Estimated by a model fitted to DFT

[surrogate r²SCAN+rVV10] rhombohedral NiS(10-11) on tetragonal CuAu(001): interfacial work of separation = 2.41 J/m²
[surrogate r²SCAN+rVV10] Cr(110) on Y-ended YB2(11−21) (aluminium diboride structure) (remark: this method has passed no lab check, and failed one on pairs that react): interfacial work of separation = 2.36 J/m²
[surrogate r²SCAN+rVV10] cubic Ir(111) on tetragonal WSi2(101): interfacial work of separation = 4.83 J/m²
[surrogate r²SCAN+rVV10] hexagonal Tc(0001) on hexagonal BaAg5(0001): interfacial work of separation = 2.63 J/m²